Y6IrB2 [#189]
functional: ML-r2SCAN+rVV10
E_coh with spin-orbit coupling: 5.4 eV atom⁻¹

Sc2TiGa5Ni2Ru2 [#99]
functional: ML-r2SCAN meta-GGA
E_coh with spin-orbit coupling: 4.6 eV atom⁻¹